triclinic Au2TlF12 in P-1, No. 2
functional: ML-r²SCAN+rVV10 and HSE06
ion-clamped dielectric constant: 3.04

orthorhombic strontium orthosilicate (Sr2SiO4) in Pnma, No. 62
functional: ML-r²SCANh
ion-clamped dielectric constant: 2.78

ZnSn2O5 in C2/c
functional: ML-r2SCAN
ion-clamped dielectric constant: 4.21

tetragonal CoK3H5 in I4/mcm, No. 140
functional: ML-HSE06
ion-clamped dielectric constant: 2.80

HgGaPS in R3m
functional: ML-HSE06+D3
ion-clamped dielectric constant: 8.4

tetragonal Ga2DyO4Br in P4/mmm, No. 123
functional: ML-r²SCANh
ion-clamped dielectric constant: 3.94

monoclinic Cd9Zn2Mg4Te3S12 in Cm, No. 8
functional: ML-r2SCAN
ε∞ (r2SCAN): 5.45

orthorhombic Ge2SiO6 in Ibam, No. 72
functional: ML-r²SCANh
ion-clamped dielectric constant: 2.47

orthorhombic HgYBaSbSe5 in Pmc21, No. 26
functional: ML-r²SCAN and r²SCAN+rVV10
ion-clamped dielectric constant: 8.7

tetragonal Mo2MgBa5Se2O18 in I-4m2, No. 119
functional: ML-r²SCANh
ion-clamped dielectric constant: 3.13

orthorhombic Sn2BaO3 in Pnn2, No. 34
functional: ML-r2SCAN
ε∞ (r2SCAN): 5.10

monoclinic Cr5Ra5O14 in C2/m, No. 12
functional: ML-HSE06
ion-clamped dielectric constant: 4.55